The ML-estimated Debye θ of strontium iron carbide (SrFeC2) lies near 517 kelvins.
The ML-estimated highest Γ-point phonon frequency of cesium lithium aluminum telluride (Cs6Li3Al5Te12) lies near 420 cm⁻¹.
The ML-estimated formation enthalpy per atom of ClInO lies near -1.76 eV/atom.
The ML-estimated E_g of Na3GdP2S8 lies near 2.6 eV.
The ML-estimated E_g of potassium sodium palladium fluoride (K1.7Na0.3PdF6) lies near 2.2 eV.
The ML-estimated volume per atom of Na4P5CuBrO15 lies near 13.87 Å³ per atom.
The ML-estimated direct band gap of CrBi2Cl1.97F0.03O11 lies near 3.70 eV.
The ML-estimated Young's modulus of aluminum oxide (Al1.08O0.92) [Pm-3m] lies near 200 gigapascals.